SbF3(0001) slab (No. 167), from the bulk band edges by ML-HSE → ionization energy 7.3 eV
Mn2Ir3 (No. 139) by ML-r²SCAN → bulk modulus 238 GPa
(TiO2)0.479(ZrO2)0.457(La2O3)0.064 glass by ML-r²SCAN+rVV10 (remark: a learned potential made the glass) → formation energy -3.5 eV/atom
non-crystalline Fe70W18B12 (at.%) by ML-r²SCAN (remark: a learned potential made the glass; the modulus is about 15% above a fully relaxed glass's) → Young's modulus 171 GPa
NaBeB3O6 (No. 20) by ML-r²SCAN (remark: without LO-TO splitting) → highest zone-center phonon frequency 1487 cm-1
Ba2(O2)2·Rb2O (No. 42) by ML-r²SCAN → shear modulus 18 GPa
As39Se52S9 glass (at.%) by ML-r²SCAN+rVV10 (remark: a learned potential made the glass) → formation energy 0.0 eV/atom
Ti3Fe15Si20W2(114) slab (No. 139) by ML-GGA-PBEsol → surface energy 2.4 J/m2